Neural-network predictions for known or invented materials (not calculations).

Formula & Theory & Remark & Young's modulus (Y) [GPa] \\
\hline
non-crystalline W$_{0.41}$La$_{0.21}$Hf$_{0.2}$Ti$_{0.18}$O$_{2.305}$ & ML-r2SCAN+rVV10 & a learned potential made the glass & 65 \\
amorphous C31B22N40Ti7 at 2.781 g/cm³ & ML-r2SCAN+rVV10 & a learned potential made the glass & 340 \\
non-crystalline Al$_{53}$B$_{33}$C$_{14}$ (2.551 g/cc) & ML-r2SCAN+rVV10 & a learned potential made the glass & 195 \\
amorphous Si82Ca14Al4 oxide & ML-r2SCAN+rVV10 & a learned potential made the glass & 67 \\
non-crystalline Zn$_{0.64}$Sn$_{0.2}$Al$_{0.16}$O$_{1.28}$ & ML-r2SCAN+rVV10 & a learned potential made the glass & 109 \\
non-crystalline Ag$_6$Ge$_{22}$S$_{72}$ & ML-r2SCAN+rVV10 & a learned potential made the glass & 16.9 \\
non-crystalline Hf$_{0.35}$La$_{0.34}$Al$_{0.31}$O$_x$N$_y$ (N/(N+O) = 0.18) & ML-r2SCAN+rVV10 & a learned potential made the glass & 112 \\
non-crystalline Sn$_{0.68}$Ta$_{0.32}$O$_{2.16}$ & ML-r2SCAN+rVV10 & a learned potential made the glass & 116 \\
amorphous Hf65Si18Al17 oxide & ML-r2SCAN+rVV10 & a learned potential made the glass & 133 \\
amorphous Nb84Bi16 oxide & ML-r2SCAN+rVV10 & a learned potential made the glass & 63 \\
non-crystalline Hf$_{0.42}$Si$_{0.38}$Ta$_{0.2}$O$_{2.1}$ & ML-r2SCAN+rVV10 & a learned potential made the glass & 91 \\
non-crystalline Si$_{0.58}$Zr$_{0.29}$Mg$_{0.13}$O$_{1.87}$ & ML-r2SCAN+rVV10 & a learned potential made the glass & 84 \\
non-crystalline Hf$_{0.67}$Zr$_{0.26}$In$_{0.07}$O$_{1.965}$ & ML-r2SCAN+rVV10 & a learned potential made the glass & 145 \\
non-crystalline La$_{0.59}$Y$_{0.29}$Hf$_{0.12}$O$_{1.56}$ & ML-r2SCAN+rVV10 & a learned potential made the glass & 91 \\
non-crystalline Ti$_{0.6}$Al$_{0.25}$Si$_{0.15}$O$_{1.875}$ & ML-r2SCAN+rVV10 & a learned potential made the glass & 117 \\
non-crystalline Hf$_{0.74}$Ge$_{0.17}$Nb$_{0.09}$O$_{2.045}$ & ML-r2SCAN+rVV10 & a learned potential made the glass & 127 \\
non-crystalline B$_{17}$H$_{26}$Pd$_{48}$Si$_9$ (1.950 g/cc) & ML-r2SCAN+rVV10 & a learned potential made the glass & 90 \\
non-crystalline B$_{42}$Ga$_{22}$H$_{36}$ (2.270 g/cc) & ML-r2SCAN+rVV10 & a learned potential made the glass & 179 \\
non-crystalline Te$_{0.38}$K$_{0.31}$Ca$_{0.21}$Ge$_{0.1}$O$_{1.325}$ & ML-r2SCAN+rVV10 & a learned potential made the glass & 34.6 \\
non-crystalline Ge$_{59}$In$_8$Te$_{33}$ & ML-r2SCAN+rVV10 & a learned potential made the glass & 44.9 \\
non-crystalline Ga$_{54}$N$_{17}$Ta$_{29}$ & ML-r²SCAN & a learned potential made the glass; the modulus is about 15% above a fully relaxed glass's & 121 \\
amorphous Si83B17 oxynitride with 36% N & ML-r2SCAN+rVV10 & a learned potential made the glass & 112 \\
a-B$_{18}$Ni$_{45}$Ti$_{37}$ & ML-r²SCAN & a learned potential made the glass; the modulus is about 15% above a fully relaxed glass's & 142 \\
non-crystalline Hf$_{0.56}$Ta$_{0.29}$Y$_{0.15}$O$_{2.07}$ & ML-r2SCAN+rVV10 & a learned potential made the glass & 129 \\
amorphous Sb64Si5Se15Te16 & ML-r2SCAN+rVV10 & a learned potential made the glass & 25.9 \\
amorphous Al52P15H14Ni19 at 2.239 g/cm³ & ML-r2SCAN+rVV10 & a learned potential made the glass & 108 \\
non-crystalline B$_{24}$C$_{65}$N$_{11}$ (2.093 g/cc) & ML-r2SCAN+rVV10 & a learned potential made the glass & 221 \\
non-crystalline La$_{0.42}$Ti$_{0.4}$Ta$_{0.18}$O$_{1.88}$ & ML-r2SCAN+rVV10 & a learned potential made the glass & 94 \\
non-crystalline W$_{0.7}$Si$_{0.21}$Ti$_{0.09}$O$_x$N$_y$ (N/(N+O) = 0.44) & ML-r2SCAN+rVV10 & a learned potential made the glass & 109 \\
non-crystalline La$_{0.45}$Mg$_{0.25}$Zr$_{0.2}$Pb$_{0.1}$O$_x$N$_y$ (N/(N+O) = 0.72) & ML-r2SCAN+rVV10 & a learned potential made the glass & 80 \\
non-crystalline H$_6$N$_{30}$O$_{10}$Si$_{54}$ (2.168 g/cc) & ML-r2SCAN+rVV10 & a learned potential made the glass & 106 \\
non-crystalline Al$_{0.73}$Hf$_{0.27}$O$_{1.635}$ & ML-r2SCAN+rVV10 & a learned potential made the glass & 157 \\